ML estimates:

## Cu3Ba2GaS6 (space group C2), Tb on Cu's site
an ML model of the study of a defect (r²SCAN, against HSE06's band edges) results
remark: further charges may be stable
formation energy of the defect with the Fermi level at mid-gap, under growth conditions that favour it: 2.21 eV

## (113̄) magnesium pyroarsenate surface (space group Cm), from the bulk band edges
ML-DFT-r2SCAN results
ionization potential (IP): 8.37 eV